Surrogate-model predictions

| compound | symmetry | system | method | remark | result |
|---|---|---|---|---|---|
| CaF2 | Fm-3m | Mn at an interstitial site with an extra Ni atom between lattice sites as its nearest neighbour | ML-HSE06 | shallow levels aren't counted | +3/+2 thermodynamic level below the CBM 5.64 eV |
| ZnSe | - | Se-site C with an adjacent Se vacancy, q = 0, zinc-blende | ML-estimated r2SCAN | - | activation energy for migration 1.93 eV |
| wurtzite BeO | - | gallium substituting for beryllium paired with a strontium atom occupying a beryllium site | estimated HSE06 | shallow levels aren't counted | +1/-1 level, VBM-referenced 7.08 eV |
| zinc-blende GaAs | - | nearest-neighbour configuration of F substituting for As and a vacancy left by a missing Ga atom | surrogate HSE06 | - | complex binding energy, F_As(+2) + v_Ga(-1) → F_As–v_Ga(+1) 2.16 eV |
| baddeleyite (ZrO2) | - | F-on-O substitution immediately neighbouring one Re atom in place of a host Zr atom | ML-estimated HSE06 | - | fixed-charge binding energy for F_O(+1) + Re_Zr(-2) → F_O–Re_Zr(-1) 0.55 eV |
| 4H-SiC | - | Mg occupying one Si site and a single Ga atom replacing C side by side | ML-predicted HSE06 | shallow levels aren't counted | energy of the -2/-3 transition above the valence band top 3.02 eV |
| ZrSiO4 | I41/amd | In atom at an interstitial site with charge +3, zircon-type | ML-predicted r2SCAN | - | diffusion barrier 0.36 eV |
| HfZrO4 | Pc | iron at a zirconium site paired with yttrium substituting for hafnium, an ordered alloy | ML-estimated HSE06 | - | binding energy of the complex formed via Fe_Zr(-2) + Y_Hf(-1) → Fe_Zr–Y_Hf(-3) -0.19 eV |
| diamond | - | Ga on C's site next to O on C's site | estimated HSE06 | - | binding energy in the neutral charge state 5.39 eV |
| InGaZnO4 | P2/m | Sr atom at an interstitial site, q = +2, ordered crystalline | ML-HSE06 | - | migration energy 1.24 eV |
| wurtzite AlN | P63mc | Cd on Al's site next to S on N's site | surrogate HSE06 | - | neutral complex dissociation energy 5.15 eV |
| BN | F-43m | substitutional Ge on the B sublattice paired with a B vacancy | surrogate HSE06 | - | binding energy, neutral complex from neutral partners 5.21 eV |
| Si | Fd-3m | La on the Si site paired with a Si vacancy in the -1 charge state, diamond-cubic | estimated r2SCAN | - | activation energy for migration 2.4 eV |
| monoclinic Ga2O3 | - | Cl_O-Mo_Ga complex | estimated HSE06 | - | binding energy (positive if they attract) (Fermi level at the host's own trapped hole's level) -1.36 eV |
| corundum (Al2O3) | - | Li on Al's site next to Ti on Al's site | ML-predicted HSE06 | shallow levels aren't counted | depth of the -1/-2 level below the CBM 2.94 eV |
| monoclinic HfO2 | P21/c | Se-on-O substitution next to substitutional Si on the Hf site | estimated HSE06 | - | binding energy (Fermi level at the host's own trapped hole's level) 2.08 eV |
| quartz-type GeO2 | - | Cu on Ge's site next to F on O's site | ML-HSE06 | shallow levels aren't counted | transition level for -1/-2 relative to the VBM 3.16 eV |
| diamond-cubic Ge | - | Al-on-Ge substitution and one Zn atom in place of a host Ge atom side by side | estimated HSE06 | shallow levels aren't counted | -1/-2 thermodynamic level below the CBM 0.47 eV |
| wurtzite GaN | P63mc | Be interstitial immediately neighbouring the Fe_i defect | surrogate HSE06 | - | complex binding energy for total charge +1 0.52 eV |
| bixbyite In2O3 | Ia-3 | Y replacing an In atom next to interstitial Co | ML-HSE06 | - | binding energy (positive if they attract) (Y_In(0) + Co_i(+1) → Y_In–Co_i(+1)) 0.07 eV |
| alpha-quartz SiO2 | P3221 | vacancy of Si next to interstitial vanadium (V, which isn't a vacancy) | ML-HSE | - | association energy (isolated defects minus complex) for E_F at the VBM 3.24 eV |
| beta-Si3N4 | - | nearest-neighbor pair of an Y_Si substitution and Nb replacing a Si atom | ML-HSE06 | - | equilibrium binding energy at the conduction band's bottom -0.43 eV |
| LaAlO3 | R-3c | interstitial Ni diffusion, rhombohedral, charge 0 | ML-predicted r2SCAN | - | rate-limiting migration barrier 1.23 eV |
| CoSi2 | Fm-3m | Ni_Co with a neighbouring V_Co, fluorite-type | ML-estimated r2SCAN | - | long-range migration barrier 2.56 eV |
| hafnon (HfSiO4) | - | complex of P substituting for Si and Na on the Hf sublattice at nearest-neighbour separation | estimated HSE06 | - | binding energy of the neutral pair 6.63 eV |
| hexagonal La2O3 | - | Fe_La-Ge_La complex | ML-predicted HSE06 | shallow levels aren't counted | position of the -2/-4 level above the VBM 4.56 eV |
| CdTe | - | Ge interstitial, q = 0, zinc-blende | surrogate r2SCAN | - | diffusion barrier 0.56 eV |
| litharge-type SnO | - | K occupying one Sn site with a single C atom replacing O as its nearest neighbour | ML-estimated HSE06 | - | binding energy evaluated at mid-gap 1.12 eV |
| ceria (CeO2) | Fm-3m | Cl on O's site next to Ge on Ce's site | estimated HSE06 | shallow levels aren't counted | energy of the +1/-1 transition above the valence band top 3.06 eV |
| bulk 2H-MoS2 | - | nearest-neighbor pair of a missing sulfur atom and yttrium at a molybdenum site | surrogate HSE06 | shallow levels aren't counted | -1/-2 transition level relative to the CBM (downward) 0.92 eV |
| 2H-WS2 | - | complex of the Na interstitial and Ca at a site normally held by W at nearest-neighbour separation | surrogate HSE06 | - | binding energy (positive if they attract) (Ca_W(-1) + Na_i(+1) → Ca_W–Na_i(0)) 0.72 eV |
| orthorhombic Si2N2O | - | Lu_Si-Si_i complex | ML-estimated HSE06 | shallow levels aren't counted | location of ε(-1/-3) above the valence band edge 5.81 eV |